Machine-learning estimates, not calculations

Fm-3m Pt(111) on R-3m KLaTe2(0001) by ML-predicted r2SCAN+rVV10 (remark: this method failed a lab check: work of separation) => work of interfacial separation 0.47 J m-2
P63mc GaN(10-10) on R-3m RbNdO2(10-14) by ML-predicted r2SCAN+rVV10 => work of interfacial separation 0.95 J m-2
β′-NbRu(110)/tetragonal Mo2B(101) by ML-predicted r2SCAN+rVV10 => work of interfacial separation 5.3 J m-2
hexagonal Ru(10-10)/hexagonal Ta2GaC(0001) by ML-predicted r2SCAN+rVV10 => work of interfacial separation 6.31 J m-2
monoclinic Hf2Te(100)/hexagonal Nb5N6(10-10) by ML-predicted r2SCAN+rVV10 => work of interfacial separation 2.46 J m-2
trigonal Ta2C(0001)/tetragonal ZrS(001) by ML-predicted r2SCAN+rVV10 => work of interfacial separation 2.52 J m-2
cubic RuAl(100)/cubic MgRh2O4(110) by ML-predicted r2SCAN+rVV10 (remark: this method failed a lab check: work of separation) => work of interfacial separation 4.06 J m-2
trigonal TiSe2(0001)/tetragonal NiF2(100) by ML-predicted r2SCAN+rVV10 (remark: this method failed a lab check: work of separation) => work of interfacial separation 0.3 J m-2
β-PbF2(110)/γ-Sr2GeSe4(100) by ML-predicted r2SCAN+rVV10 => work of interfacial separation 0.58 J m-2
ZrSi2-type HfGe2(010)/cubic LuPd(110) by ML-predicted r2SCAN+rVV10 => work of interfacial separation 2.67 J m-2
L21 Co2FeAl(111)/rock-salt TbAs(100) by ML-predicted r2SCAN+rVV10 => work of interfacial separation 2.75 J m-2
hexagonal ZrB2(0001)/rutile IrO2(101) by ML-predicted r2SCAN+rVV10 => work of interfacial separation 6.14 J m-2
NaCl-type HoS(100)/monoclinic Gd3BiO3(100) by ML-predicted r2SCAN+rVV10 (remark: this method failed a lab check: work of separation) => work of interfacial separation 1.53 J m-2
bct Pa(110)/tetragonal AgAlS2(101) by ML-predicted r2SCAN+rVV10 (remark: this method failed a lab check: work of separation) => work of interfacial separation 2.31 J m-2
R-3m Y2C(0001) on P42/mnm TaO2(110) by ML-predicted r2SCAN+rVV10 => work of interfacial separation 2.44 J m-2
tetragonal CuGaTe2(110)/cubic RuSi(110) by ML-predicted r2SCAN+rVV10 => work of interfacial separation 1.58 J m-2
rock-salt ThP(100)/hexagonal AuSn(10-10) by ML-predicted r2SCAN+rVV10 => work of interfacial separation 1.39 J m-2
cubic ScPt3(111)/rhombohedral NaBiO3(0001) by ML-predicted r2SCAN+rVV10 (remark: this method failed a lab check: work of separation) => work of interfacial separation 3.54 J m-2
tetragonal InGaSb2(100) [zincblende (110)]/tetragonal AlInP2(112) [zincblende (110)] by ML-predicted r2SCAN+rVV10 => work of interfacial separation 0.74 J m-2
orthorhombic GeS(100)/tetragonal HgI2(001) by ML-predicted r2SCAN+rVV10 => work of interfacial separation 0.27 J m-2
cubic InP(110)/cubic Lu2Ti2O7(110) by ML-predicted r2SCAN+rVV10 => work of interfacial separation 0.65 J m-2
L10 NbIr(101)/α-BiTaO4(010) by ML-predicted r2SCAN+rVV10 (remark: this method failed a lab check: work of separation) => work of interfacial separation 2.05 J m-2
cubic NbN(100)/cubic NaCl(110) by ML-predicted r2SCAN+rVV10 (remark: this method failed a lab check: work of separation) => work of interfacial separation 0.44 J m-2
rhombohedral NaInSe2(10-14)/tetragonal La2O2Te(102) by ML-predicted r2SCAN+rVV10 => work of interfacial separation 0.7 J m-2